Surrogate-model predictions for known or invented materials (not calculations):

1. interface between Bi(0001) and β-NaFeO2-type MgSiN2(100): ML-r2SCAN+rVV10 with HSE06 band edges n-type Schottky barrier height 3.26 eV
2. In2STe3 [Pnma], (010) surface: ML-r²SCAN ionization potential (IP) 5.06 eV
3. defect chalcopyrite cobalt thiogallate, neutral S vacancy (V_S), S-rich: ML-r²SCAN E_f 3.02 eV
4. monoclinic NbSb2(10-1)/cubic BP(100) stack: ML-r2SCAN+rVV10 with HSE06 band edges (remark: this method failed a lab check) n-type Schottky barrier height 1.15 eV